Surrogate-model predictions for possibly hypothetical materials (not first-principles results):

formula, symmetry, system, functional, remark, result
tetragonal Ba2ZrON2(102), P4/nmm, -, ML-r2SCAN, -, IP 2.32 eV
Bi2AsS2, C2/m, P on S's site, ML-DD-RSH-CAM, further charges may be stable, (1+/0) charge transition level above the VBM 0.01 eV